ordered In0.5Ga0.5Pt (10-13) surface [P6_3/mmc, no. 194] / ML-BEEF-vdW, on RPBE's structures / adsorption energy of OOH by BEEF-vdW: 3.38 eV
LaCu2 (121) surface [Imma, no. 74] / ML-DFT-r2SCAN / adsorption energy of F by r2SCAN: -2.74 eV
Si2Ni3BiSb3Rh4 [P4/mmm], (100) surface / ML-DFT-r2SCAN / adsorption energy of H by r2SCAN: -0.46 eV
MgScTa2Al4 (10-10) surface [P-3m1, no. 164] / an ML model of the study of adsorption in HSE06+D4 (starting from r2SCAN's structures) / adsorption energy of H by HSE06+D4: -0.95 eV
La2SnS (001) surface [C2/c, no. 15] / ML-RPBE / adsorption energy of H by RPBE: -0.13 eV
U2IrN2 [I4/mmm], (110) surface / ML-RPBE / adsorption energy of CO by RPBE: -1.28 eV
perovskite ScRhO3 (100) surface / an ML model of the study of adsorption in HSE06+D4 (starting from r2SCAN's structures) / adsorption energy of F by HSE06+D4: -0.91 eV
SrPt2Fe5 (103) surface [Immm, no. 71] / ML-RPBE / adsorption energy of S by RPBE: -2.03 eV